According to ML-r2SCAN+rVV10 with HSE06 band edges, a Ba2HfS4(001) (I4/mmm)/Ge(100) (Fd-3m) junction, fit 2 has a valence-band edge of the film above that of the substrate of -2.27 eV. According to ML-r2SCAN+rVV10 with HSE06 band edges, a Ba2ZnN2(101) (I4/mmm)/BaBiO3(20-1) (C2/m) junction has a valence-band edge of the film above that of the substrate of -0.03 eV. According to ML-r2SCAN+rVV10 with HSE06 band edges, I41/a CaMoO4(001) on I-42d SiO2(100), fit 2 has a valence-band edge of the film above that of the substrate of 0.43 eV. At the ML-r2SCAN+rVV10 with HSE06 band edges level, R-3m CaGa2As2(10-14) on P63/mmc K3Sb(0001) shows a valence-band edge of the film above that of the substrate of 1.27 eV. At the ML-r2SCAN+rVV10 with HSE06 band edges level, a BaTiO3(100) (Amm2)/BaSb2O6(11-20) (P-31m) junction shows a valence-band edge of the film above that of the substrate of 1.09 eV. At the ML-r2SCAN+rVV10 with HSE06 band edges level, a SiGe(110) (F-43m)/ZnIn2Se4(100) (I-4) junction shows a valence-band edge of the film above that of the substrate of 1.13 eV. According to ML-r2SCAN+rVV10 with HSE06 band edges, a SrZrO3(010) (Pnma)/CdS(100) (F-43m) junction has a valence-band edge of the film above that of the substrate of -0.90 eV. At the ML-r2SCAN+rVV10 with HSE06 band edges level, a CaPtO3(011) (Cmcm)/MoSe2(0001) (P6_3/mmc) junction shows a valence-band edge of the film above that of the substrate of -1.00 eV. At the ML-r2SCAN+rVV10 with HSE06 band edges level, a CaHBr(001) (P4/nmm)/NiF2(100) (P4_2/mnm) junction shows a valence-band edge of the film above that of the substrate of 2.09 eV. At the ML-r2SCAN+rVV10 with HSE06 band edges level, a GaN(11-20) (P6_3mc)/BaI2(101) (Pnma) junction shows a valence-band edge of the film above that of the substrate of 0.22 eV. According to ML-r2SCAN+rVV10 with HSE06 band edges, a CdSiAs2(110) (I-42d)/Ba2ZrO4(001) (I4/mmm) junction, fit 2 has a valence-band edge of the film above that of the substrate of 1.82 eV. At the ML-r2SCAN+rVV10 with HSE06 band edges level, R-3m KYS2(0001) on Pnma YCuS2(100), fit 2 shows a valence-band edge of the film above that of the substrate of 2.01 eV. According to ML-r2SCAN+rVV10 with HSE06 band edges, a BAs(110) (F-43m)/KNbO3(010) (Amm2) junction has a valence-band edge of the film above that of the substrate of 3.15 eV. According to ML-r2SCAN+rVV10 with HSE06 band edges, Pnma Ca2Si(100) on F-43m CdTe(100) has a valence-band edge of the film above that of the substrate of 0.97 eV. At the ML-r2SCAN+rVV10 with HSE06 band edges level, a BaMgF4(010) (Cmc2_1)/CdSe(110) (F-43m) junction shows a valence-band edge of the film above that of the substrate of -4.47 eV. At the ML-r2SCAN+rVV10 with HSE06 band edges level, Fm-3m Rb2Se(111) on P-1 HfZrO4(110) [baddeleyite (110)] shows a valence-band edge of the film above that of the substrate of 1.56 eV. According to ML-r2SCAN+rVV10 with HSE06 band edges, a NaBr(110) (Fm-3m)/Si(100) (Fd-3m) junction, fit 3 has a valence-band edge of the film above that of the substrate of -3.28 eV. According to ML-r2SCAN+rVV10 with HSE06 band edges, a Gd2O3(110) (Ia-3)/KYS2(10-14) (R-3m) junction (remark: 4f levels left out) has a valence-band edge of the film above that of the substrate of -1.56 eV. According to ML-r2SCAN+rVV10 with HSE06 band edges, P6322 SrTa4O11(10-12) on Fm-3m SrO(100) has a valence-band edge of the film above that of the substrate of -0.65 eV. According to ML-r2SCAN+rVV10 with HSE06 band edges, a CaSnO3(0001) (R-3)/ZnO(10-10) (P6_3mc) junction has a valence-band edge of the film above that of the substrate of -1.18 eV. According to ML-r2SCAN+rVV10 with HSE06 band edges, a SiC2N4(100) (Pn-3m)/Si(111) (Fd-3m) junction has a valence-band edge of the film above that of the substrate of -2.08 eV. According to ML-r2SCAN+rVV10 with HSE06 band edges, a ZnAl2O4(110) (Fd-3m)/KZnF3(100) (Pm-3m) junction has a valence-band edge of the film above that of the substrate of 1.31 eV. According to ML-r2SCAN+rVV10 with HSE06 band edges, a ZnCO3(10-14) (R-3c)/Cu2O(111) (Pn-3m) junction has a valence-band edge of the film above that of the substrate of -2.83 eV. At the ML-r2SCAN+rVV10 with HSE06 band edges level, Pnma CaTiO3(100) on I-43d Bi4Ge3O12(100), fit 2 shows a valence-band edge of the film above that of the substrate of -0.18 eV. At the ML-r2SCAN+rVV10 with HSE06 band edges level, a MoS2(0001) (P6_3/mmc)/LuPO4(100) (I4_1/amd) junction shows a valence-band edge of the film above that of the substrate of 3.16 eV. At the ML-r2SCAN+rVV10 with HSE06 band edges level, a MgBe2N2(10-11) (P-3m1)/CsCl(110) (Pm-3m) junction shows a valence-band edge of the film above that of the substrate of 2.81 eV. At the ML-r2SCAN+rVV10 with HSE06 band edges level, a KPrS2(0001) (R-3m)/Ge(110) (Fd-3m) junction (remark: 4f levels left out) shows a valence-band edge of the film above that of the substrate of -0.46 eV. At the ML-r2SCAN+rVV10 with HSE06 band edges level, a RbIO3(11-20) (R3m)/RbSmO2(0001) (R-3m) junction, fit 2 (remark: 4f levels left out) shows a valence-band edge of the film above that of the substrate of -2.95 eV. According to ML-r2SCAN+rVV10 with HSE06 band edges, an OsP2(101) (Pnnm)/CuAlO2(10-10) (P6_3/mmc) junction has a valence-band edge of the film above that of the substrate of 1.27 eV. According to ML-r2SCAN+rVV10 with HSE06 band edges, a La2SiO5(010) (P2_1/c)/RbCaF3(100) (Pm-3m) junction has a valence-band edge of the film above that of the substrate of 2.74 eV. At the ML-r2SCAN+rVV10 with HSE06 band edges level, P-3m1 SnS2(0001) on P-3m1 SnSe2(0001) shows a valence-band edge of the film above that of the substrate of -0.86 eV. At the ML-r2SCAN+rVV10 with HSE06 band edges level, C2/c Nb2O5(100) on Fm-3m SrSe(100) shows a valence-band edge of the film above that of the substrate of -3.01 eV.